Surrogate-model predictions

When the nearest-neighbour configuration of the In_Zr substitutional defect and Al occupying one Zr site in monoclinic ZrO2 is calculated with estimated HSE06, the binding energy, neutral complex from neutral partners is 1.53 eV. When substitutional Ga on the Si sublattice beside C substituting for O in hafnon (HfSiO4) is calculated with estimated HSE06, the binding energy for C_O(0) + Ga_Si(-1) → C_O–Ga_Si(-1) is 0.41 eV. When Cu on Al's site next to Sr on Al's site in alpha-Al2O3 is calculated with ML-estimated HSE06, the stabilization energy of the pair in Cu_Al(0) + Sr_Al(+1) → Cu_Al–Sr_Al(+1) is 1.2 eV. We ran surrogate HSE06 on Be on La's site next to interstitial Mn in rhombohedral LaAlO3 [R-3c] (remark: shallow levels aren't counted) and found that its thermodynamic -2/-3 level above the valence band is 5.29 eV. We ran ML-predicted HSE06 on the N_O-Cr_i complex in Hf0.5Zr0.5O2 in hafnia's polar orthorhombic form, with Hf and Zr in alternate (001) planes and found that its E_B (neutral) is 2.56 eV. We ran ML-predicted HSE06 on the C_Zn-Fe_Zn complex in wurtzite ZnO [P63mc] and found that its binding energy with the Fermi level at the conduction band's bottom is 0.5 eV. When the interstitial Ni atom [+1] in ZrSiO4 [I41/amd] (zircon-type) is calculated with estimated HSE06, the migration barrier is 0.36 eV. When In on the Si sublattice adjacent to an interstitial K atom in β-Si3N4 is calculated with ML-estimated HSE06 (remark: shallow levels aren't counted), the energy of the +1/0 transition above the valence band top is 0.02 eV.